Machine-learning estimates, not calculations

estimated HSE06 run on α-Al2O3, Se–O defect pair (Se_O–O_i) (remark: shallow levels aren't counted) finished: transition level below conduction band (+1/0) = 5.8 eV
ML-estimated HSE06 run on zinc-blende SiC, Pd–Pd defect pair (Pd_Si–Pd_Si) (remark: shallow levels aren't counted) finished: transition level below conduction band (0/-1) = 1.24 eV
ML-estimated HSE06 run on o-HfO2 [#29], Sc–Sn defect pair (Sc_Hf–Sn_Hf) (remark: shallow levels aren't counted) finished: transition level below conduction band (+1/0) = 5.53 eV
surrogate HSE06 run on ZB GaAs, As–Ni defect pair (As_Ga–Ni_i) (remark: shallow levels aren't counted) finished: transition level below conduction band (+1/0) = 0.75 eV